Machine-learning estimates, not calculations

## orthorhombic CaTi₂O₄(001)/rhombohedral CuRhO₂(112̄0) interface
ML-predicted r2SCAN+rVV10 results
remark: this method failed a lab check: work of separation
ideal work of separation (W_sep): 2.74 J/m^2

## orthorhombic PtGe(101)/orthorhombic CuTe(001) interface
ML-predicted r2SCAN+rVV10 results
ideal work of separation (W_sep): 0.76 J/m^2

## La(001)–YSi(010) interface
ML-predicted r2SCAN+rVV10 results
remark: this method has passed no lab check, and failed one on pairs that react
separation work: 1.71 J/m^2

## Ti(0001)–W₅Si₃(101) interface
ML-predicted r2SCAN+rVV10 results
remark: this method has passed no lab check, and failed one on pairs that react
separation work: 4.91 J/m^2

## cubic NaCl(110)/orthorhombic SrHfO₃(010) interface
ML-predicted r2SCAN+rVV10 results
ideal work of separation (W_sep): 1 J/m^2

## orthorhombic Ru₅Si₃(010)/orthorhombic Sr₂PdO₃(001) interface
ML-predicted r2SCAN+rVV10 results
remark: this method failed a lab check: work of separation
ideal work of separation (W_sep): 1.82 J/m^2

## α-W(110)/C49 ZrSi₂(001) interface
ML-predicted r2SCAN+rVV10 results
ideal work of separation (W_sep): 4.24 J/m^2

## rock-salt TbAs(100)/cubic Rb₂Se(110) interface
ML-predicted r2SCAN+rVV10 results
remark: this method failed a lab check: work of separation
ideal work of separation (W_sep): 0.56 J/m^2

## Pnnm CaBr2(110) on P63mc BeO(10-10)
ML-predicted r2SCAN+rVV10 results
ideal work of separation (W_sep): 0.27 J/m^2

## fcc Rh(110)/rhombohedral Sr₂NBr(101̄4) interface
ML-predicted r2SCAN+rVV10 results
remark: this method failed a lab check: work of separation
ideal work of separation (W_sep): 1.78 J/m^2

## bcc Nb(111)/hexagonal Ho(101̄1) interface
ML-predicted r2SCAN+rVV10 results
ideal work of separation (W_sep): 3.29 J/m^2

## P42/mnm FeF2(110) on P63mc ZnO(10-10)
ML-predicted r2SCAN+rVV10 results
ideal work of separation (W_sep): 1.13 J/m^2

## Ti(0001)–K-ended KMgF₃(001) interface
ML-predicted r2SCAN+rVV10 results
remark: this method failed a lab check: a work of adhesion's change between two substrates
separation work: 0.52 J/m^2

## tetragonal Pd₄S(001)/bcc Cs(110) interface
ML-predicted r2SCAN+rVV10 results
ideal work of separation (W_sep): 1.72 J/m^2

## cubic TbHg(100)/rhombohedral B₆P(101̄1) interface
ML-predicted r2SCAN+rVV10 results
remark: this method failed a lab check: work of separation
ideal work of separation (W_sep): 3.59 J/m^2

## CsCl-type SmRh(110)/monoclinic LaNbO₄(110) interface
ML-predicted r2SCAN+rVV10 results
remark: this method failed a lab check: work of separation
ideal work of separation (W_sep): 1.53 J/m^2

## cubic PtAl(110)/cubic OsSi(110) interface
ML-predicted r2SCAN+rVV10 results
remark: this method failed a lab check: work of separation
ideal work of separation (W_sep): 4.57 J/m^2

## hexagonal NbN(101̄0)/PuBr3-type DyCl₃(010) interface
ML-predicted r2SCAN+rVV10 results
remark: this method failed a lab check: work of separation
ideal work of separation (W_sep): 0.27 J/m^2

## hexagonal SrAs(101̄0)/orthorhombic CaCl₂(100) interface
ML-predicted r2SCAN+rVV10 results
ideal work of separation (W_sep): 0.79 J/m^2

## monoclinic Ni₃Sn₄(100)/orthorhombic Nb₃B₄(001) interface
ML-predicted r2SCAN+rVV10 results
ideal work of separation (W_sep): 4.02 J/m^2

## R-3c LaCuO3(11-20) on F-43m CuBr(110)
ML-predicted r2SCAN+rVV10 results
remark: this method failed a lab check: work of separation
ideal work of separation (W_sep): 0.94 J/m^2

## orthorhombic BaPd(111)/trigonal CaMg₂N₂(0001) interface
ML-predicted r2SCAN+rVV10 results
remark: this method failed a lab check: work of separation
ideal work of separation (W_sep): 0.8 J/m^2

## B2 VTc(111)/A15 Nb₃Au(100) interface
ML-predicted r2SCAN+rVV10 results
ideal work of separation (W_sep): 5.05 J/m^2

## monoclinic InNbO₄(010)/M-LiTa₃O₈(110) interface
ML-predicted r2SCAN+rVV10 results
ideal work of separation (W_sep): 0.76 J/m^2